{"compound": "GaVF4", "space_group": "C2/c, no. 15", "system": "(11-1) face, from the bulk band edges", "method": "ML-HSE06 hybrid DFT", "valence band maximum below the vacuum level [eV]": 6.23}
{"compound": "LuCd4B3S5O5", "space_group": "I-4c2", "system": "(001) surface, from the bulk band edges", "method": "ML-HSE06 hybrid DFT", "valence band maximum below the vacuum level [eV]": 7.13}
{"compound": "Zn2AlPTe2", "space_group": "Cmc2_1, no. 36", "system": "(011) face, from the bulk band edges", "method": "ML-HSE06 hybrid DFT", "valence band maximum below the vacuum level [eV]": 5.71}
{"compound": "NVO5", "space_group": "Pnma, no. 62", "system": "(101) face, from the bulk band edges", "method": "ML-HSE06 hybrid DFT", "valence band maximum below the vacuum level [eV]": 9.34}
{"compound": "Mg3TiSe5", "space_group": "P2/c, no. 13", "system": "(010) face, from the bulk band edges", "method": "ML-HSE06 hybrid DFT", "valence band maximum below the vacuum level [eV]": 5.77}
{"compound": "TlF3", "space_group": "Immm, no. 71", "system": "(031) face, from the bulk band edges", "method": "ML-r2SCAN meta-GGA", "valence band maximum below the vacuum level [eV]": 10.26}
{"compound": "RbVB2O6", "space_group": "Pmn2_1, no. 31", "system": "(010) face, from the bulk band edges", "method": "ML-r2SCAN meta-GGA", "valence band maximum below the vacuum level [eV]": 6.90}
{"compound": "CsSnTe2", "space_group": "P-1, no. 2", "system": "(012) face, from the bulk band edges", "method": "ML-r2SCAN+rVV10", "valence band maximum below the vacuum level [eV]": 4.42}